Surrogate-model predictions for real and hypothetical materials (not simulated directly)

orthorhombic WPt6Ta5 (Immm, orthorhombic) by ML-r²SCAN → sunlight absorbed by an opaque piece 37.9 %
Sr4TiFe4P4O22 (P-42m) by ML-r2SCAN+U → magnetisation 0.001 T
rhombohedral Al4Zn2Ir8CsAs2 (R3m, rhombohedral) by ML-r²SCAN → interband ε2 (3 eV) 11.3
orthorhombic C2K6O6Sr (P2_12_12_1, orthorhombic) by ML-r2SCAN+rVV10 shifted to the HSE06 gap → refractive index at 589 nm 1.64
orthorhombic Pt2PdY2LaAs3 (Amm2, orthorhombic) by ML-r²SCAN (remark: probably metallic, and in good metals electrons carry most of the heat) → minimum lattice thermal conductivity 0.638 W/(m K)
monoclinic Na4GeS4 (Cc, monoclinic) by ML-r2SCAN+rVV10 → gap slope with pressure 62 meV/GPa
hexagonal Pd4SnHfS2N2 (P6_3/mmc, hexagonal) by ML-r2SCAN+rVV10 → Young's modulus 101 GPa
tetragonal TaRhO4 (I4_1md, tetragonal) by ML-r²SCAN → transverse sound speed 3.34 km/s
SrMg2V2O8 (I41cd) by ML-r2SCAN shifted to the HSE06 gap → Abbe number 29.2
trigonal BeNa2GeAs2 (P3m1, trigonal) by ML-r²SCAN → hole Frohlich coupling 0.75
triclinic Rb4GeO4 (P-1, triclinic) by ML-r2SCAN + SOC → valence spin splitting 0.00 meV
rhombohedral Ni2CoSi4 (R-3m, rhombohedral) by ML-r²SCAN → Debye temperature 569 K
HfW2 on 4H-SiC(0001) by ML-r2SCAN with HSE06 band edges (remark: this method failed a lab check) → hole barrier 2.08 eV
orthorhombic Ga5La6Si (Cmmm, orthorhombic) by ML-r²SCAN → Debye temperature 227 K
cubic RhFr3H6 (Fm-3m, cubic) by ML-GW (G0W0 from r2SCAN) → predicted band gap with spin-orbit coupling 4.47 eV
trigonal Ga3InSe5 (P3m1, trigonal) by ML-r2SCAN + SOC → valence spin splitting coefficient α 0.1359 eV Å
tetragonal InCsTe2 (I4/mcm, tetragonal), evaluated at temperature T = 300 K by ML-r2SCAN+rVV10 → median speed (heat carriers) 1.35 km/s
monoclinic TiLiCsTe3 (P2_1/m, monoclinic) by ML-r2SCAN + SOC → conduction spin splitting coefficient α 0.0000 eV Å
Cr2MnGaC (P4/mmm) by ML-r²SCAN → elastic constant (C12) 51 GPa
fcc Pt(100)/TaN(10-11) [P-62m] interface by ML-r2SCAN+rVV10 → contact potential 1.78 eV
Ga0.25In0.75As–ZnSe heterointerface, (001) orientation, at the in-plane lattice constant of In0.3125Ga0.6875P by ML-HSE06 + SOC → predicted first layer's gap 0.492 eV
Rb2PbO3 (Cmc21), at 300 K by ML-r²SCAN → lattice thermal diffusivity 0.68 mm²/s
monoclinic IrRb2O2Br4 (C2/m, monoclinic) by ML-r2SCAN+rVV10 shifted to the HSE06 gap → predicted onset above band gap 0.192 eV
CaAu8Zn2 (C2/m) by ML-r²SCAN → Debye temperature 152 K